Estimated by a model fitted to DFT

At the ML-estimated r²SCAN+rVV10 level, Sn2S3(101) with a Co2MnSi(110) overlayer (remark: this method failed a lab check: work of separation) shows a work of separation of 1.37 J/m².
At the ML-estimated r²SCAN+rVV10 level, AgLaOS(001) with a MgPd(110) overlayer (remark: this method failed a lab check: work of separation) shows a work of separation of 1.64 J/m².